## Ir5RuCa6 (P4mm, No. 99)
ML-DFT-r2SCAN results
absorption cross section per unit volume of a small sphere in water from 700 to 1350 nm: 4.31 μm²/μm³

## CsLuSi4Te10 (I-4), B on Si's site
ML-r2SCAN, against HSE06's band edges results
deepest defect level measured from the nearest band edge: 0.75 eV

## Pd5Cu4Ga6Hf5 (R-3m, No. 166)
ML-DFT-r2SCAN results
localized surface plasmon resonance quality factor −ε1/ε2 at 633 nm: 0.06

## Mn3La2P (Fmmm, No. 69)
ML-DFT-r2SCAN results
dielectric loss factor ε″ at 633 nm wavelength: 17.9

## Zr2Hf3Mg (P-62m, No. 189)
ML-DFT-r2SCAN results
Fermi-level density of states: 0.77 per eV per atom

## GaInNiZr (Pmmm, No. 47)
ML-DFT-r2SCAN results
cohesive energy: 4.34 eV/atom

## Ca2ScO3I (P4/nmm)
ML-r2SCAN+rVV10 shifted to the HSE06 gap results
optical absorption coefficient for vertical transitions at a wavelength of 589 nm: 0.0 per μm

## Co3Pd10Rh3 (P6322)
ML-DFT-r2SCAN results
ħω_p (intraband, unscreened): 4.52 eV